- Ca2InGe2PAu4S12 [Cm]: ML-HSE06 predicted band gap 2.17 eV
- PbSi3C4 [Pmc2_1]: ML-G0W0 with spin-orbit coupling predicted band gap 2.21 eV
- ZnGa2GeAsP3 [Cmc2_1]: ML-GW (G₀W₀@r2SCAN) predicted band gap 1.84 eV
- Sb2SeSI2 [Pm]: ML-HSE06 predicted band gap 1.79 eV
- Al31Sn2Sb15As16 [C2]: ML-HSEsol predicted band gap 1.19 eV
- HgAs12H12 [C2/c]: ML-HSE06 predicted band gap 2.46 eV
- Ca2LaRuO6 [Pc]: ML-HSE06 predicted band gap 2.86 eV
- K5Sn3CuI12 [Pm]: ML-HSEsol predicted band gap 2.08 eV